Estimated by a model fitted to DFT

We ran estimated r2SCAN+rVV10 on the interface between Ni(111) and MgB-ended aluminium diboride-type MgB2(10−14) (remark: this method has passed no lab check, and failed one on pairs that react) and found that its work of separation is 3.34 J/m².
We ran estimated r2SCAN+rVV10 on an orthorhombic IrSi(011)/tetragonal BaMoO4(101) junction (remark: this method failed a lab check: work of separation) and found that its work of separation is 0.88 J/m².
We ran estimated r2SCAN+rVV10 on a cubic perovskite KTaO3(110)/double perovskite Ca3WO6(010) junction and found that its work of separation is 2.28 J/m².
We ran estimated r2SCAN+rVV10 on a stannite-type Cu2CdGeTe4(110)/cubic BaS(100) junction and found that its work of separation is 0.52 J/m².
We ran estimated r2SCAN+rVV10 on a face-centered cubic Pd(110)/WC-type ZrTe(11-20) junction and found that its work of separation is 3.43 J/m².
We ran estimated r2SCAN+rVV10 on a monoclinic As2Te3(001)/orthorhombic YCuS2(101) junction and found that its work of separation is 0.59 J/m².
We ran estimated r2SCAN+rVV10 on Pm-3m Ni3Ge(110) on Fd-3m C(111) (remark: this method failed a lab check: work of separation) and found that its work of separation is 4.86 J/m².
We ran estimated r2SCAN+rVV10 on Pm-3m ZrRh3(111) on Pm-3m NbIr3(110) and found that its work of separation is 4.86 J/m².
When an orthorhombic Ir3Si4(100)/CrVO4-type InVO4(011) junction is calculated with estimated r2SCAN+rVV10 (remark: this method failed a lab check: work of separation), the work of separation is 2.26 J/m².
We ran estimated r2SCAN+rVV10 on the interface between Mg(0001) and ruthenium diboride-type OsB2(210) (remark: this method has passed no lab check, and failed one on pairs that react) and found that its work of separation is 2.43 J/m².
When a tetragonal MoO2(100)/trigonal MgO2H2(0001) junction is calculated with estimated r2SCAN+rVV10 (remark: this method failed a lab check: work of separation), the work of separation is 0.55 J/m².
We ran estimated r2SCAN+rVV10 on a cubic Fe4N(100)/trigonal MgO2H2(0001) junction (remark: this method failed a lab check: work of separation) and found that its work of separation is 0.34 J/m².